formula, space group, theory, bulk modulus B [GPa]
Mg12Zr4Zn3Cr, I4/mmm, ML-r2SCAN, 58
trigonal FeRhI6, #163, ML-r2SCAN+U+rVV10, 18.5